Values estimated by a neural network for real and hypothetical materials (not calculations)

Calculations on P-1 HfZrO4(001) [baddeleyite (001)] on Pnma GeS(100) with ML-r2SCAN+rVV10 with HSE06 band edges yield a valence offset (film less substrate) of -3.2 eV. With ML-r2SCAN+rVV10 with HSE06 band edges, we obtain for C2/c CaAl4O7(100) on P41212 TeO2(101) a valence offset (film less substrate) of -0.2 eV. Calculations on Pca21 HfO2(110) on P63/mmc WSe2(0001) with ML-r2SCAN+rVV10 with HSE06 band edges yield a valence offset (film less substrate) of -1.8 eV. With ML-r2SCAN+rVV10 with HSE06 band edges, we obtain for P21/c Mg3P2O8(011) on P4/nmm PbBrF(001) a valence offset (film less substrate) of -1.3 eV. Calculations on a monoclinic ZnWO₄(010)/tetragonal InGaAs₂(001) [zincblende (100)] heterostructure, fit 2 with ML-r2SCAN+rVV10 with HSE06 band edges yield a valence offset (film less substrate) of -3.6 eV. Calculations on an orthorhombic PdSe₂(001)/cubic BaSnO₃(110) heterostructure with ML-r2SCAN+rVV10 with HSE06 band edges yield a valence offset (film less substrate) of 2.4 eV. Calculations on a hexagonal InN(10-10)/rhombohedral GaGeTe(0001) heterostructure with ML-r2SCAN+rVV10 with HSE06 band edges yield a valence offset (film less substrate) of -0.8 eV. With ML-r2SCAN+rVV10 with HSE06 band edges, we obtain for a monoclinic Ba₂ZnO₃(010)/tetragonal CuInSe₂(110) heterostructure a valence offset (film less substrate) of -0.6 eV. With ML-r2SCAN+rVV10 with HSE06 band edges, we obtain for a tetragonal ZrO₂(101)/cubic InP(110) heterostructure a valence offset (film less substrate) of -2.9 eV. With ML-r2SCAN+rVV10 with HSE06 band edges, we obtain for a rhombohedral Ba₃V₂O₈(01-12)/cubic MgIn₂S₄(100) heterostructure, fit 2 a valence offset (film less substrate) of -1.3 eV. With ML-r2SCAN+rVV10 with HSE06 band edges, we obtain for Pnma ThSe2(001) on Fm-3m PbTe(111) a valence offset (film less substrate) of -0.3 eV. Calculations on a tetragonal Cu₂CdGeTe₄(103)/rhombohedral CaCN₂(01-12) heterostructure with ML-r2SCAN+rVV10 with HSE06 band edges yield a valence offset (film less substrate) of 1.5 eV. Calculations on a cubic CaF₂(111)/cubic RbHgF₃(110) heterostructure with ML-r2SCAN+rVV10 with HSE06 band edges yield a valence offset (film less substrate) of -2.3 eV. With ML-r2SCAN+rVV10 with HSE06 band edges, we obtain for an orthorhombic AgCu₂PS₄(110)/cubic LiF(100) heterostructure a valence offset (film less substrate) of 4.2 eV. With ML-r2SCAN+rVV10 with HSE06 band edges, we obtain for an orthorhombic Sc₂Te₃(001)/tetragonal CuAlS₂(110) heterostructure a valence offset (film less substrate) of 1.2 eV. With ML-r2SCAN+rVV10 with HSE06 band edges, we obtain for C2/m AlNbO4(20-1) on R3m Ga3PO7(11-20) a valence offset (film less substrate) of 0.8 eV.